| Crystal | Space group | System | Functional | Energy to exchange two nearby atoms [eV] |
|---|---|---|---|---|
| V<sub>6</sub>RhPt | Pm-3, #200 | Rh–V antisite pair, charge: 0 | ML-r2SCAN | 0.52 |
| Pt<sub>2</sub>MnIn | I4/mmm, #139 | Mn_In + In_Mn antisite pair, charge: 0 | ML-r2SCAN | 0.55 |
| Pt<sub>7</sub>PdV<sub>8</sub> | P-1, #2 | Pt_Pd + Pd_Pt antisite pair, charge: 0 | ML-r2SCAN | -0.07 |
| B3YO6 | Ia-3 | B and Y on each other's sites, charge: 0 | ML-r2SCAN | 4.71 |
| Ba<sub>2</sub>GdWO<sub>6</sub> | Fm-3m, #225 | W_Gd + Gd_W antisite pair, charge: 0 | ML-r2SCAN | 2.30 |
| BaPr<sub>2</sub>ZnS<sub>5</sub> | I4/mcm, #140 | Zn_Pr + Pr_Zn antisite pair, charge: 0 | ML-r2SCAN | 2.84 |
| MgAuGe | P6<sub>3</sub>/mmc, #194 | Ge_Au + Au_Ge antisite pair, charge: 0 | ML-r2SCAN | 0.57 |
| Al<sub>2</sub>In | Pnma, #62 | In_Al + Al_In antisite pair, charge: 0 | ML-r2SCAN | 0.22 |
| Th<sub>3</sub>As<sub>3</sub>Hf<sub>4</sub> | I-43d, #220 | As_Hf + Hf_As antisite pair, charge: 0 | ML-r2SCAN | 2.53 |
| NiAu<sub>2</sub>Sn<sub>4</sub> | C2/m, #12 | Au_Sn + Sn_Au antisite pair, charge: 0 | ML-r2SCAN | 0.95 |
| LuMn6Si6 | P6/mmm | Si and Mn on each other's sites, charge: 0 | ML-r2SCAN | 2.54 |
| Te<sub>3</sub>Rh<sub>7</sub>Zn<sub>2</sub> | R-3m, #166 | Rh_Zn + Zn_Rh antisite pair, charge: 0 | ML-r2SCAN | 0.87 |